Surrogate-model predictions

La(001) deposited on rock salt-structured MgO(001) | surrogate r²SCAN+rVV10 (remark: this method failed a lab check: a work of adhesion's change between two substrates) | interfacial cleavage energy: 0.47 J m-2
hexagonal WC(10-10) with a tetragonal Mo$_2$N(001) overlayer | surrogate r²SCAN+rVV10 | work of separation (WoS): 4.23 J m-2
P213 CoSi(100) on Im-3m Cr(110) | surrogate r²SCAN+rVV10 | work of separation (WoS): 4.05 J m-2
In(101) deposited on delafossite-structured PtCoO$_2$(11−20) | surrogate r²SCAN+rVV10 (remark: this method has passed no lab check, and failed one on pairs that react) | interfacial cleavage energy: 2.06 J m-2
cubic ZnSe(110) with a hexagonal Sm(0001) overlayer | surrogate r²SCAN+rVV10 (remark: this method failed a lab check: work of separation) | work of separation (WoS): 1.77 J m-2
Pnma TiSi(110) on R-3 MgTiO3(10-14) | surrogate r²SCAN+rVV10 (remark: this method failed a lab check: work of separation) | work of separation (WoS): 1.65 J m-2
cubic LaZn(110) with a trigonal TiTe$_2$(0001) overlayer | surrogate r²SCAN+rVV10 | work of separation (WoS): 1.39 J m-2
SiO$_2$(101) [I-42d] with a rhombohedral PdCoO$_2$(0001) overlayer | surrogate r²SCAN+rVV10 (remark: this method failed a lab check: work of separation) | work of separation (WoS): 2.54 J m-2
trigonal SiO$_2$(10-10) with a monoclinic MoO$_2$(100) overlayer | surrogate r²SCAN+rVV10 (remark: this method failed a lab check: work of separation) | work of separation (WoS): 4 J m-2
I4/mmm Y2BiO2(001) on Pnnm PtGe2(110) | surrogate r²SCAN+rVV10 | work of separation (WoS): 2.32 J m-2
rhombohedral Sb$_2$Te$_3$(0001) with a hexagonal Zn(0001) overlayer | surrogate r²SCAN+rVV10 (remark: this method failed a lab check: work of separation) | work of separation (WoS): 0.47 J m-2
A15 Cr$_3$Si(110) with an α-W(110) overlayer | surrogate r²SCAN+rVV10 | work of separation (WoS): 6.47 J m-2
orthorhombic InGaN$_2$(010) [wurtzite (10-10)] with a B2 YbIn(100) overlayer | surrogate r²SCAN+rVV10 (remark: this method failed a lab check: work of separation) | work of separation (WoS): 2.29 J m-2
orthorhombic perovskite SrNbO$_3$(010) with a hcp Er(10-10) overlayer | surrogate r²SCAN+rVV10 | work of separation (WoS): 2.81 J m-2
Re(0001) deposited on GeO$_2$(101) (rutile type) | surrogate r²SCAN+rVV10 (remark: this method failed a lab check: a work of adhesion's change between two substrates) | interfacial cleavage energy: 2.2 J m-2
TiSi$_2$(010) [Fddd] with an orthorhombic ScSi(010) overlayer | surrogate r²SCAN+rVV10 | work of separation (WoS): 2.58 J m-2
P63/mmc Ti2AlC(0001) on P4/mmm BaNb7O9(001) | surrogate r²SCAN+rVV10 | work of separation (WoS): 2.48 J m-2
cubic TiW(100) [bcc (100)] with an α-Al(111) overlayer | surrogate r²SCAN+rVV10 | work of separation (WoS): 3.65 J m-2
yellow TlI(010) with a monoclinic BiVO$_4$(11-1) overlayer | surrogate r²SCAN+rVV10 | work of separation (WoS): 0.43 J m-2
Nb(110) deposited on zircon-structured ZrSiO$_4$(101) | surrogate r²SCAN+rVV10 (remark: this method failed a lab check: a work of adhesion's change between two substrates) | interfacial cleavage energy: 1.79 J m-2
SiC(110) [F-43m] with a MAX-phase Ti$_2$GaN(0001) overlayer | surrogate r²SCAN+rVV10 (remark: this method failed a lab check: work of separation) | work of separation (WoS): 4.46 J m-2
trigonal CdAs$_2$O$_6$(10-10) with a rhombohedral NaTlO$_2$(10-14) overlayer | surrogate r²SCAN+rVV10 | work of separation (WoS): 1.03 J m-2
B2 TmTl(111) with a hexagonal LaZn$_5$(0001) overlayer | surrogate r²SCAN+rVV10 | work of separation (WoS): 2.49 J m-2
cubic V$_3$Sb(110) with an α-W(110) overlayer | surrogate r²SCAN+rVV10 | work of separation (WoS): 6.07 J m-2